Surrogate-model predictions

At the estimated r2SCAN+rVV10 level, a MAX-phase V2GaC (0001)/tantalum nitride (11-20) [P-6m2] junction shows an interfacial work of separation of 4.85 J/m2.

At the estimated r2SCAN+rVV10 level, an osmium (0001) coating on wurtzite-structured zinc oxide (11−20) (remark: this method failed a lab check: a work of adhesion's change between two substrates) shows an interfacial work of separation of 1.89 J/m2.

According to estimated r2SCAN+rVV10, a δ-Ni2Si (001)/trigonal titanium diselenide (0001) junction has an interfacial work of separation of 1.13 J/m2.

According to estimated r2SCAN+rVV10, a rhombohedral antimony telluride (0001)/zinc-blende zinc telluride (111)B junction has an interfacial work of separation of 0.32 J/m2.